# Approximate values from a learned model for materials that may not exist (not calculations)

When CdPt3O6 (Cmmm) is calculated with ML-r2SCAN meta-GGA, the isotopically pure average lattice thermal conductivity at room temperature (r2SCAN, BTE) is 44 W/m-K.

We ran ML-r2SCAN meta-GGA on RaMg5Si6Hg3Sb14 (I-4) (temperature: 300 K) and found that its monoisotopic lattice thermal conductivity is 0.91 W/m-K.

When Ba3CaCuSi6O17 (Ama2) (temperature: 300 K) is calculated with ML-r2SCAN meta-GGA, the monoisotopic lattice thermal conductivity is 1.31 W/m-K.

When Bi4O3S3 (R3m) (temperature: 300 K) is calculated with ML-r2SCAN+rVV10, the monoisotopic lattice thermal conductivity is 1.66 W/m-K.

When YNbF6 (Cmmm) (at 300 K) is calculated with ML-r2SCAN meta-GGA, the monoisotopic lattice thermal conductivity is 2.93 W/m-K.

When Lu7Mn2Cu12BiS20 (P-1) (at 300 K) is calculated with ML-r2SCAN meta-GGA, the monoisotopic lattice thermal conductivity is 0.87 W/m-K.

When Ba3Ra3La2B2O12 (P21212) (temperature: 300 K) is calculated with ML-r2SCAN meta-GGA, the monoisotopic lattice thermal conductivity is 0.99 W/m-K.

When Ra2Ca2BiSbO (I4mm) (at 300 K) is calculated with ML-r2SCAN+rVV10, the monoisotopic lattice thermal conductivity is 2.51 W/m-K.

We ran ML-r2SCAN+rVV10 on CaYbB2P2O10 (Pnc2) (temperature: 300 K) and found that its monoisotopic lattice thermal conductivity is 2.67 W/m-K.

When GeSe3 (P-1) (at 300 K) is calculated with ML-r2SCAN+rVV10, the monoisotopic lattice thermal conductivity is 1.16 W/m-K.

We ran ML-r2SCAN meta-GGA on Na6LaSb3 (R-3m) (temperature: 300) and found that its isotopically pure average lattice thermal conductivity at room temperature (r2SCAN, BTE) is 0.74 W/m-K.

We ran ML-r2SCAN meta-GGA on Ba6Mg(CO3)7 (R-3) (temperature: 300) and found that its isotopically pure average lattice thermal conductivity at room temperature (r2SCAN, BTE) is 1.17 W/m-K.

When NaMg2FeH8 (P-3m1) (temperature: 300 K) is calculated with ML-r2SCAN meta-GGA, the monoisotopic lattice thermal conductivity is 5.9 W/m-K.

We ran ML-r2SCAN+rVV10 on Cd3BeTe4 (P-43m) (at 300 K) and found that its monoisotopic lattice thermal conductivity is 4.6 W/m-K.

We ran ML-r2SCAN+U on Li3PuTl2FeO8 (Cc) (at 300 K) and found that its monoisotopic lattice thermal conductivity is 1.41 W/m-K.

We ran ML-r2SCAN+U on CuN4O10 (P21/m) (temperature: 300 K) and found that its monoisotopic lattice thermal conductivity is 1.34 W/m-K.